Surrogate-model predictions

When a nearest-neighbor pair of interstitial Ni and a N atom occupying an O site in monoclinic HfO2 [P21/c] is calculated with surrogate HSE06, the binding energy (positive if they attract) (N_O(+1) + Ni_i(+2) → N_O–Ni_i(+3)) is 0.44 eV.